{"compound": "Im-3m Li(110) on Fm-3m LiF(100)", "method": "ML-r²SCAN+rVV10", "remark": "this method failed a lab check", "work of separation per unit area [J m-2]": 0.20}
{"compound": "ML PtSe2/VTe2", "method": "ML-r²SCAN+rVV10 with HSE06 band edges", "remark": "this method failed a lab check", "φBn [eV]": 0.81}